Q: What does ML-r²SCAN+rVV10 give for Pd3Ru2Sb5 [I4/mmm]?
A: The smallest principal Drude plasma energy ħω_p is 2.78 eV.

Q: What does ML-r2SCAN give for Sc2PtSn [P21/m]?
A: The smallest principal Drude plasma energy ħω_p is 1.21 eV.